V3O3(PO4) (space group R3m, no. 160), (11-20) surface plane by ML-r²SCAN => surface formation energy 1.27 J m⁻²